Properties predicted by machine learning for known or invented materials.

PtBe(210) (Pm-3m); ML-GGA-PBEsol; work function: 4.90 eV
Ca<sub>3</sub>ReC<sub>3</sub>(010) (Cmcm); ML-r²SCAN; work function: 2.20 eV
Fe<sub>3</sub>Pt(02-21) (R-3m); ML-r²SCAN; work function: 4.34 eV
Ta<sub>2</sub>WRe(001) (P4/mmm); ML-r²SCAN; work function: 3.86 eV
CaIrSb<sub>2</sub>(010) (Cmcm); ML-GGA-PBEsol; work function: 3.94 eV
CaZn3Bi2 (C2/m), (201) surface; ML-r²SCAN; work function: 3.79 eV
CaYTa<sub>8</sub>Ni<sub>3</sub>(100) (Imm2); ML-GGA-PBEsol; work function: 3.67 eV
La<sub>3</sub>Zn<sub>2</sub>Al(001) (P4/mmm); ML-r²SCAN; work function: 3.66 eV
Sc<sub>3</sub>Cr<sub>2</sub>Sn<sub>2</sub>Si(001) (Cm); ML-r²SCAN; work function: 3.82 eV
YPd<sub>2</sub>Si<sub>2</sub>(101) (I4/mmm); ML-r²SCAN; work function: 3.27 eV
Ba<sub>7</sub>Sc<sub>5</sub>Sn<sub>11</sub>Pd<sub>7</sub>(100) (Pmm2); ML-r²SCAN; work function: 3.35 eV
niobium diselenide(01-11) (P-3m1); ML-r²SCAN+D4; work function: 4.97 eV
Li2RuAl (Fm-3m), (311) surface; ML-r²SCAN; work function: 3.23 eV
TiIr4Si5 (P4/mmm), (112) surface; ML-r²SCAN; work function: 4.77 eV
S<sub>2</sub>Zr<sub>2</sub>Te<sub>5</sub>(10-11) (P-3m1); ML-r²SCAN+rVV10; work function: 5.08 eV
Sc<sub>3</sub>InN<sub>2</sub>(10-10) (P6<sub>3</sub>/mmc); ML-r²SCAN+rVV10; work function: 3.27 eV
CaPt<sub>2</sub>Ag(116) (I4/mmm); ML-GGA-PBEsol; work function: 3.74 eV
ZnZr4N3 (P63/mmc), (10-10) surface; ML-r²SCAN; work function: 2.97 eV
Heusler ErCu2In, (111) surface; ML-r²SCAN; work function: 4.00 eV
NaZr6N3S6 (P-31m), (2-1-11) surface; ML-r²SCAN; work function: 3.98 eV
Pt6Cu2B (Fm-3m), (100) surface; ML-r²SCAN; work function: 5.29 eV
Cr<sub>2</sub>Zn<sub>2</sub>N(0001) (P-3m1); ML-r²SCAN; work function: 4.58 eV
La<sub>3</sub>Tl<sub>2</sub>Te<sub>3</sub>(010) (Cmcm); ML-r²SCAN; work function: 3.39 eV
Ti<sub>3</sub>CrPt<sub>4</sub>(001) (Cmmm); ML-r²SCAN; work function: 4.49 eV